Estimates, from a fitted model

For each compound: ML-estimated formation enthalpy [eV/at.]; ML-estimated melting point T_m [K]; ML-estimated atomic volume Ω [Å³]; ML-estimated bulk modulus [GPa]; ML-estimated highest phonon frequency [cm^-1]
Ge3P2 (P21/m) is -0.09 879 20.3 45.6 351
Yb3Eu4H9O15 is -2.56 1419 10.69 96 1812
CaCo2 is -0.04 1331 16.07 92 268
K2TiO3 is -2.69 1293 16.61 53 791
Ag3Cd2PO6 is -1.29 1245 14.00 101 923
Cs2LaAgCl6 is -2.19 935 32.5 24.2 278
Ag7SbO6 (No. 198) is -0.54 1046 14.61 80 583
CsH2ClO is -1.50 532 20.2 13.1 2336
Zn3In2F12 (No. 127) is -2.68 1157 12.52 75 581
Mn6N4.67P0.73 is -0.50 1593 10.33 142 703
Co5Ge (No. 65) is -0.08 1394 11.48 175 286
CuSb2 (No. 14) is -0.04 763 23.0 71 190
RbOsO3 (No. 221) is -1.44 1566 13.08 143 583
Nd2SeS2 is -2.41 1900 25.4 71 271
CsSb3 is -0.27 741 43.1 12.1 197
Li2Zr is 0.05 835 20.6 33.9 368
FeO2Pd is -1.14 1685 11.30 180 685
LuNi3 is -0.41 1632 13.90 144 272
Co8Os is 0.03 1633 11.49 199 272
Ag2B3O3F5 is -2.33 673 11.76 42.4 1457
Eu0.5La0.5Pd3 (No. 221) is -0.74 1708 17.84 123 194
P2S5 (phosphorus pentasulfide) is -0.24 549 25.2 10.4 631
GdRh3 is -0.51 1838 16.71 154 230
Sr2GeO4 (strontium orthogermanate) is -2.86 2056 15.02 88 793